Estimates, from a fitted model

Table. ML-estimated elastic constant C12 [GPa].
AgSb (silver antimonide) (Pm-3m) 50.1
Pt₀.₇Rh₀.₃ intermetallic 225
CaOs3S7 61
K₈Ge₂SeO₁₀ 23.5
Yb₀.₂Sm₀.₈ intermetallic (P6₃/mmc) 20.3
K9LuZn3H18 10.0
Na2PBr5 9.1
Li₀.₉₂Nd₀.₀₈ intermetallic 10.2
Cs2NaAsBr6 10.2
LaAlN₃ (lanthanum aluminum nitride) 113
MnCS₃ 36.3
ErSi₃ (erbium silicide) 58
Ho₂GaAs₃ (holmium gallium arsenide) 40.0
Nb2SiB24 125
Cu₀.₉₉₇₇Pb₀.₀₀₂₃ intermetallic 123
BaCr₃Ga₅O₁₃ (barium chromium gallium oxide) 118
AgBiO₂ (silver bismuth oxide) 44.8
Cs₁.₆Rb₀.₄AgBiBr₆ 17.7
Na₂ReCl₆ (sodium rhenium chloride) 14.3
CeRhAl5 42.6
MoC (molybdenum carbide) (P-6m2) 228
Ti₀.₆₂Mn₂.₃₈ intermetallic 35.8
AlFeGe₂ (aluminum iron germanide) (Fm-3m) 70
Cs3P0.3Sb0.7 10.0
EuRb₆Se₃I₂Br₁₈ 10.5
Zn₄C (zinc carbide) 67
Na₈CeO₆ (sodium cerium oxide) 34.9
K₃Ca₅VN₆ (potassium calcium vanadium nitride) 39.3
Mn₀.₉₇Au₀.₀₃ intermetallic 63
Ru₀.₉₄Fe₀.₀₆ intermetallic (P6₃/mmc) 180
EuMg₂InSb₃ (europium magnesium indium antimonide) 24.3
Ni0.85Cr0.15 157